# Surrogate-model predictions for known or invented materials (not calculations)

With ML-r²SCAN with hybrid band edges, we obtain for GaN covered by Sr0.7La0.3O1.15 (remark: a learned potential made the glass; this method failed a lab check) an electron barrier of 1.2 eV.
With ML-DFT (r2SCAN), we obtain for the C–Cr antisite pair in LaCrC2 (lanthanum chromium carbide) (space group Amm2, no. 38) (charge: 0) an energy to exchange two nearby atoms of 4.0 eV.
Calculations on R-3 NaBiO3(0001) on Fm-3m Al(111) with ML-r²SCAN+rVV10 (remark: this method failed a lab check) yield a work of separation of 4.8 J/m².
With ML-DFT (r2SCAN), we obtain for GaY7N8 (gallium yttrium nitride) (space group Cm, no. 8) an electronic permittivity of 7.5.
Calculations on AlLuO3/KNbO3 on PbSn0.5Ti0.5O3(001) with an ML model of a dielectric-dependent hybrid+SOC (remark: this method failed a lab check) yield a hole barrier from the first layer into the second of 0.0 eV.
With ML-DFT (r2SCAN), we obtain for La24O37 (lanthanum oxide) (space group P1, no. 1) a shear modulus of 43 GPa.
Calculations on BaScAsO6 (space group Aea2, no. 41) with ML-DFT (r2SCAN) yield an estimated band gap of 3.4 eV.
Calculations on La4Ga4CoNiPt6 (space group P3m1, no. 156) with ML-DFT (r2SCAN) yield a bulk modulus of 108 GPa.
With ML-HSE06+SOC, we obtain for the Hg0.125Cd0.3125Mg0.5625S0.75Te0.25/InxAl1−xAs (x = 0.125) interface, coherently strained to (001)-oriented InAs (remark: this method failed a lab check) a hole barrier from the first layer into the second of -0.8 eV.
With an ML model of a dielectric-dependent hybrid+SOC, we obtain for the LaxBi1−xScO3 (x = 0.5)/BiAlO3 interface, coherently strained to (001)-oriented BaTi0.25Ge0.75O3 (remark: this method failed a lab check) an electron barrier from the first layer into the second of -1.2 eV.
Calculations on Ag2SiSeS2 (space group Imm2) with ML-DFT (r2SCAN) yield an electronic permittivity by r2SCAN of 6.8.
Calculations on a neutral B vacancy in BiB3O6 (space group Pna21) (B-rich) with ML-DFT (r2SCAN) yield a defect formation energy of 9.9 eV.
With ML-r²SCAN+rVV10, we obtain for the (110) face of CaCd2HgS4 (calcium cadmium mercury sulfide) (space group I-4, no. 82) a surface energy of 0.5 J/m².
With ML-DFT (r2SCAN), we obtain for Mg3InN3 (magnesium indium nitride) (space group P63/mmc, no. 194) a mean electron mass of 0.18 electron masses.
Calculations on amorphous Hf0.79Si0.11Ba0.1Ox with ML-r²SCAN+rVV10 (remark: a learned potential made the glass) yield a density of 8.2 g/cm³.
Calculations on NbAu2 (11-20)/Co3O4 (100) with ML-r²SCAN+rVV10 with HSE06 band edges (remark: this method failed a lab check) yield an electron barrier of 1.4 eV.
With ML-r²SCAN+rVV10, we obtain for Cu2CdSnTe4 (103) with an YSi (111) overlayer (remark: this method failed a lab check) a work of separation of 1.4 J/m².
With ML-DFT (r2SCAN), we obtain for the (111) surface of Cr3N (space group Cmc21) a surface energy of 2.0 J/m².
With ML-r²SCAN+rVV10, we obtain for C6Sc4N10S2Ca (space group C2/c) (remark: without LO-TO splitting) a top optical phonon of 2242 cm⁻¹.
With ML-DFT (r2SCAN), we obtain for Fe8GaAl2 (space group C2/m) a plasma frequency of 4.9 eV.
Calculations on Ag vacancy hopping in AgGaCr2O8 (silver gallium chromium oxide) (space group I-4m2, no. 119) (ion charge: 1, path: the easiest) with ML-HSE06 on a learned potential's paths yield a migration barrier of 1.5 eV.
Calculations on As_P in LiAsP2O7 (space group C2, no. 5) with ML-DD-RSH-CAM (remark: further charges may be stable) yield a transition level above valence band (0/-1) of 4.9 eV.
Calculations on the (11-20) face of ThW6O12 (thorium tungsten oxide) (space group R-3, no. 148) with ML-DFT (r2SCAN) yield a surface energy of 1.1 J/m².
Calculations on MgNiTe (magnesium nickel telluride) (space group F-43m, no. 216) with ML-DFT (r2SCAN) yield a shear modulus of 50 GPa.